Machine-learning estimates, not calculations

Q: What does ML-r²SCAN+rVV10 give for D03 LaMg₃ (111)/L21 Co₂FeAl (111)?
A: The work of interfacial separation is 3.2 J/m².

Q: What does ML-r²SCAN+rVV10 give for P21/m HfTe3(001) on Pm-3m FeNi3(110)?
A: The work of interfacial separation is 1.8 J/m².

Task: estimate the ML-r²SCAN+rVV10 result for I4/mmm TaNi2(110) on R-3m RbLuS2(10-14) (remark: this method failed a lab check: work of separation).
Answer: work of interfacial separation 1.3 J/m²

Task: estimate the ML-r²SCAN+rVV10 result for Fm-3m TaC(100) on R-3 MgPdF6(01-12) (remark: this method failed a lab check: work of separation).
Answer: work of interfacial separation 2.3 J/m²

Task: estimate the ML-r²SCAN+rVV10 result for Im-3m Cr(100) on P-62m Pt2Ge(10-11).
Answer: work of interfacial separation 4 J/m²

Q: What does ML-r²SCAN+rVV10 give for tetragonal TiAl₃ (001)/B2 HoMg (110)?
A: The work of interfacial separation is 2.6 J/m².

Task: estimate the ML-r²SCAN+rVV10 result for Pm-3m BaNbO3(100) on Fm-3m InTe(100).
Answer: work of interfacial separation 1.3 J/m²

Task: estimate the ML-r²SCAN+rVV10 result for cubic HoTe (100)/trigonal Te (101̄0) (remark: this method failed a lab check: work of separation).
Answer: work of interfacial separation 0.7 J/m²

Q: What does ML-r²SCAN+rVV10 give for orthorhombic NiSi (001)/cubic LuMg (100)?
A: The work of interfacial separation is 3.8 J/m².

Task: estimate the ML-r²SCAN+rVV10 result for orthorhombic InPO₄ (010)/cubic CaO (100).
Answer: work of interfacial separation 0.7 J/m²

Q: What does ML-r²SCAN+rVV10 give for tetragonal Ni₃P (110)/cubic MgPd (110)?
A: The work of interfacial separation is 2.5 J/m².

Task: estimate the ML-r²SCAN+rVV10 result for tetragonal InBi (001)/rutile IrO₂ (110).
Answer: work of interfacial separation 1.8 J/m²

Task: estimate the ML-r²SCAN+rVV10 result for P42/mnm GeO2(101) on Fm-3m K2Pt(111).
Answer: work of interfacial separation 0.7 J/m²

Task: estimate the ML-r²SCAN+rVV10 result for I4/m Ti5Te4(110) on P6/mmm VB2(10-12).
Answer: work of interfacial separation 1.9 J/m²

Q: What does ML-r²SCAN+rVV10 give for P63/mmc NiAs(10-10) on Fm-3m Th(111)?
A: The work of interfacial separation is 3.1 J/m².

Q: What does ML-r²SCAN+rVV10 give for orthorhombic Rh₂S₃ (001)/cubic Cs₂GeF₆ (110)?
A: The work of interfacial separation is 0.4 J/m².

Task: estimate the ML-r²SCAN+rVV10 result for orthorhombic RuAs₂ (101)/delafossite CuCrO₂ (11̄02).
Answer: work of interfacial separation 1.3 J/m²

Q: What does ML-r²SCAN+rVV10 give for orthorhombic ScGe₂ (010)/hexagonal Zr (0001)?
A: The work of interfacial separation is 4.2 J/m².

Q: What does ML-r²SCAN+rVV10 give for tetragonal LaCuOSe (100)/cubic MgRh₂O₄ (110)?
A: The work of interfacial separation is 2.3 J/m².

Task: estimate the ML-r²SCAN+rVV10 result for body-centered tetragonal In (101)/cubic AlAs (110) (remark: this method failed a lab check: work of separation).
Answer: work of interfacial separation 0.7 J/m²

Task: estimate the ML-r²SCAN+rVV10 result for R-3m NaErS2(10-14) on R-3m Sr2NBr(10-11).
Answer: work of interfacial separation 0.6 J/m²

Task: estimate the ML-r²SCAN+rVV10 result for cubic Fe₃O₄ (100)/zinc-blende BeTe (100) (remark: this method failed a lab check: work of separation).
Answer: work of interfacial separation 1.5 J/m²

Q: What does ML-r²SCAN+rVV10 give for β-Mo₂N (100)/fcc Al (110)?
A: The work of interfacial separation is 2.3 J/m².

Q: What does ML-r²SCAN+rVV10 give for hexagonal Co (0001)/orthorhombic Bi₂O₂S (110) (remark: this method failed a lab check: work of separation)?
A: The work of interfacial separation is 1.3 J/m².

Task: estimate the ML-r²SCAN+rVV10 result for SiO₂ (100) [I4̄2d]/orthorhombic FeSe₂ (010).
Answer: work of interfacial separation 1.6 J/m²

Q: What does ML-r²SCAN+rVV10 give for the ZrSi₂ (001)–Hf (0001) interface (remark: this method has passed no lab check, and failed one on pairs that react)?
A: The work of separation (WoS) is 3.9 J/m².

Task: estimate the ML-r²SCAN+rVV10 result for hexagonal Ti₂AlC (0001)/cubic PbS (100) (remark: this method failed a lab check: work of separation).
Answer: work of interfacial separation 3.4 J/m²

Task: estimate the ML-r²SCAN+rVV10 result for orthorhombic FeAl₆ (001)/orthorhombic Fe₃Al₂Si₄ (010).
Answer: work of interfacial separation 2.9 J/m²

Q: What does ML-r²SCAN+rVV10 give for P4/mmm PdHg(111) on P4/nmm BiOBr(001) (remark: this method failed a lab check: work of separation)?
A: The work of interfacial separation is 0.6 J/m².

Task: estimate the ML-r²SCAN+rVV10 result for α-Ga (111)/tetragonal Zr₃Te (101).
Answer: work of interfacial separation 2.7 J/m²

Q: What does ML-r²SCAN+rVV10 give for fcc Pt (110)/hexagonal CdSe (112̄0) (remark: this method failed a lab check: work of separation)?
A: The work of interfacial separation is 1.9 J/m².

Task: estimate the ML-r²SCAN+rVV10 result for TaN (101̄1) [P6̄m2]/hexagonal perovskite Ba₅Ta₄O₁₅ (0001) (remark: this method failed a lab check: work of separation).
Answer: work of interfacial separation 1.4 J/m²